Estimates for ideal, clean interfaces

Crystal  Method  W_sep [J m⁻²]
orthorhombic Cu3AsS4(010)/orthorhombic RuAl2(111) junction  ML-r²SCAN+rVV10  2.2
tetragonal SrGa4(112)/trigonal silver subfluoride (10-10) junction  ML-r²SCAN+rVV10  1.7